Machine-learning estimates, not calculations

Compound; System; Theory; Remark; Result
4H-SiC; Si on C's site next to Y on C's site; ML-predicted HSE06; shallow levels aren't counted; +3/+2 level, VBM-referenced 0.38 eV
monoclinic HfO2; Br on O's site next to Zr on Hf's site; ML-HSE06; shallow levels aren't counted; location of ε(0/-1) above the valence band edge 5.18 eV